Estimates for ideal, clean interfaces

ML-estimated r²SCAN+rVV10 gives the Mg(10-10)/Pt2Si3(0001) interface a work of separation W_sep of 2.32 J m-2.
ML-estimated r²SCAN+rVV10 gives the PdTe2(0001)/TiAlN2(001) [rock salt (100)] interface a work of separation W_sep of 1.51 J m-2.
ML-estimated r²SCAN+rVV10 predicts that Pb(001) on Re-ended ReB2(0001) (rhenium diboride structure) (remark: this method has passed no lab check, and failed one on pairs that react) has a work of separation W_sep of 2.41 J m-2.
ML-estimated r²SCAN+rVV10 predicts that the FePt(100)/NiSb(10-11) interface has a work of separation W_sep of 3.67 J m-2.
ML-estimated r²SCAN+rVV10 predicts that the ScNi2(100)/AuSn4(010) interface has a work of separation W_sep of 2.54 J m-2.
ML-estimated r²SCAN+rVV10 predicts that I-42m V3S(110) on I-43d Cu15Si4(100) has a work of separation W_sep of 2.68 J m-2.
ML-estimated r²SCAN+rVV10 predicts that the HfTe2(0001)/NdS(100) interface has a work of separation W_sep of 0.71 J m-2.
ML-estimated r²SCAN+rVV10 gives the LaBi(100)/SrSi6N8(110) interface (remark: this method failed a lab check: work of separation) a work of separation W_sep of 1.86 J m-2.
ML-estimated r²SCAN+rVV10 predicts that the ZrRu(100)/ZnSnAs2(110) interface (remark: this method failed a lab check: work of separation) has a work of separation W_sep of 3.09 J m-2.
ML-estimated r²SCAN+rVV10 gives Pm-3n V3Sb(111) on Fd-3m Fe3O4(111) a work of separation W_sep of 3.34 J m-2.
ML-estimated r²SCAN+rVV10 gives Fm-3m Ir(111) on Pm-3m YPd3(111) a work of separation W_sep of 3.86 J m-2.
ML-estimated r²SCAN+rVV10 predicts that the ScSi(111)/SnSe(010) [Cmcm] interface (remark: this method failed a lab check: work of separation) has a work of separation W_sep of 0.91 J m-2.
ML-estimated r²SCAN+rVV10 gives the Ti3AlC(100)/Ir4Si5(001) interface a work of separation W_sep of 3.55 J m-2.
ML-estimated r²SCAN+rVV10 predicts that Im-3m Fe(111) on P63/mcm Hf5Ge3(0001) has a work of separation W_sep of 4 J m-2.
ML-estimated r²SCAN+rVV10 predicts that I-4 ZnIn2Te4(100) on F-43m CdSe(110) has a work of separation W_sep of 0.24 J m-2.
ML-estimated r²SCAN+rVV10 gives the ZrMo2(111)/VN(100) interface a work of separation W_sep of 3.53 J m-2.